ML estimates for possibly hypothetical materials (not simulated directly).

- KNbO3–Sr0.5Ba0.5TiO3 heterointerface grown on LaIn0.5Lu0.5O3(001): an ML model of a dielectric-dependent hybrid+SOC (remark: this method failed a lab check) Ev(KNbO3) - Ev(Ba0.5Sr0.5TiO3) -0.1 eV
- PbTiO3–BaGe0.75Ti0.25O3 heterointerface grown on LaScO3(001): an ML model of a dielectric-dependent hybrid+SOC (remark: this method failed a lab check) Ev(PbTiO3) - Ev(BaTi0.25Ge0.75O3) 0.9 eV